A fitted model's guesses (not first-principles results)

When TiRe on ZnSe(001) is calculated with ML-DFT (r2SCAN), the specific interface energy γi is 0.45 J/m2. When a film of Zr3Ir on BP(110) is calculated with ML-DFT (r2SCAN), the specific interface energy γi is 0.12 J/m2. When V3Pt on GaN(000-1) is calculated with ML-DFT (r2SCAN), the specific interface energy γi is 1.17 J/m2. When Ta2Ni on InAlP2(001) is calculated with ML-DFT (r2SCAN), the specific interface energy γi is 0.25 J/m2. When a film of Ti2AlC on InAlP2(110) is calculated with ML-DFT (r2SCAN), the specific interface energy γi is -0.04 J/m2. We ran ML-DFT (r2SCAN) on a film of Nb4N5 on Si(001), with interfacial Ba and found that its specific interface energy γi is 1.13 J/m2. We ran ML-DFT (r2SCAN) on a film of AuCu on AlGaN2(10-10) and found that its specific interface energy γi is 1.84 J/m2. We ran ML-DFT (r2SCAN) on a film of VAu2 on c-BN(110) and found that its specific interface energy γi is 3.35 J/m2.